Surrogate-model predictions

ML-estimated r²SCAN+rVV10 predicts that Zr₃Te(100) (I-4) grown on AlP(110) (F-43m) (remark: this method failed a lab check: work of separation) has a work of separation (WoS) of 2.13 J/m^2.
ML-estimated r²SCAN+rVV10 predicts that Pbcn FeAl3Si2(001) on Fm-3m ScS(100) has a work of separation (WoS) of 1.43 J/m^2.
ML-estimated r²SCAN+rVV10 gives B(01-12) (R-3m) grown on LiOH(001) (P4/nmm) a work of separation (WoS) of 1.26 J/m^2.
ML-estimated r²SCAN+rVV10 predicts that Tb(0001) (P6₃/mmc) grown on NiSi₂(111) (Fm-3m) has a work of separation (WoS) of 3.8 J/m^2.
ML-estimated r²SCAN+rVV10 gives Fm-3m Co2FeAl(100) on Pm-3m CoGa(111) a work of separation (WoS) of 3.9 J/m^2.
ML-estimated r²SCAN+rVV10 predicts that Er(10-10) (P6₃/mmc) grown on ErMg(100) (Pm-3m) has a work of separation (WoS) of 2.23 J/m^2.
ML-estimated r²SCAN+rVV10 gives P63/mmc AlTi4N3(0001) on Pnnm FeAs2(001) (remark: this method failed a lab check: work of separation) a work of separation (WoS) of 4.53 J/m^2.
ML-estimated r²SCAN+rVV10 gives TiS₃(001) (P2₁/m) grown on SnO₂(101) (P4₂/mnm) a work of separation (WoS) of 0.36 J/m^2.
ML-estimated r²SCAN+rVV10 gives Fd-3m ZrW2(111) on I4/mcm TiSb2(112) a work of separation (WoS) of 4.1 J/m^2.
ML-estimated r²SCAN+rVV10 predicts that ThCl₄(101) (I4₁/amd) grown on MgH₂(101) (P4₂/mnm) has a work of separation (WoS) of 0.38 J/m^2.
ML-estimated r²SCAN+rVV10 predicts that Ag(001) deposited on zabuyelite-type Li₂CO₃(001) (remark: this method failed a lab check: a work of adhesion's change between two substrates) has an interfacial cleavage energy of 0.41 J/m^2.
ML-estimated r²SCAN+rVV10 gives P63/mmc Dy(0001) on F-43m InSb(111)A (remark: this method failed a lab check: work of separation) a work of separation (WoS) of 2.1 J/m^2.
ML-estimated r²SCAN+rVV10 predicts that Pt₂Si₃(0001) (P6₃/mmc) grown on YSF(0001) (P6₃/mmc) (remark: this method failed a lab check: work of separation) has a work of separation (WoS) of 0.9 J/m^2.
ML-estimated r²SCAN+rVV10 gives Zr₃GeO₈(001) (I-42m) grown on Bi₂Se₃(0001) (R-3m) a work of separation (WoS) of 0.3 J/m^2.
ML-estimated r²SCAN+rVV10 gives Rh(111) (Fm-3m) grown on Mg₂Sn(110) (Fm-3m) (remark: this method failed a lab check: work of separation) a work of separation (WoS) of 2.94 J/m^2.
ML-estimated r²SCAN+rVV10 gives CuTe(001) (Pmmn) grown on CoSi(111) (P2₁3) a work of separation (WoS) of 1.39 J/m^2.